Properties predicted by machine learning for possibly hypothetical materials (not calculations).

Within ML-r2SCAN+rVV10, CuS₂Se₄ [#2] is found to have an ε2 at 3 eV excluding the intraband (Drude) term of 8.2. ZrSc₃Co₃Ni₁₁B₃ [#11] was studied in ML-DFT (r2SCAN), where its real part ε1 of the complex permittivity for 633 nm light equals -3.7. Within ML-DFT (r2SCAN), BaLaMgAsO₆ [#131] is found to have a F_vib including zero-point energy at 50 K of 63.4 meV/atom. Ba₃CuBi₃Te₃Rh₂ [#139] was studied in ML-r2SCAN+rVV10, where its spin polarization at the Fermi level equals 5 %.